Surrogate-model predictions for known or invented materials (not first-principles results)

1. BaHf6N8 (P42/m): ML-r2SCAN+rVV10 predicted band gap 0.0 eV
2. Na6Au2Zn (C2/m): ML-r2SCAN predicted band gap 0.0 eV
3. ordered RhIn0.25Al0.75 (Imm2): ML-r2SCAN predicted band gap 0.0 eV
4. O2H8MnN10 (P21/c): ML-r2SCAN+rVV10 predicted band gap 2.4 eV
5. PbPtNpO6 (P-31c): ML-r2SCAN predicted band gap 1.3 eV
6. Ti5RhGa2 (I4/mmm): ML-r2SCAN predicted band gap 0.0 eV
7. LiNi15Si6Te6 (P-31m): ML-r2SCAN predicted band gap 0.0 eV
8. La15Pd16ScO48 (R3): ML-r2SCAN+U predicted band gap 0.0 eV
9. Zr3V2Ga4 (P4/nmm): ML-r2SCAN predicted band gap 0.0 eV
10. Y4Au3Al (Pmm2): ML-r2SCAN predicted band gap 0.0 eV
11. Ba6SbS8 (Fm-3m): ML-r2SCAN+U predicted band gap 0.0 eV
12. Rb2TcRhPb2F13 (P-3m1): ML-r2SCAN predicted band gap 2.0 eV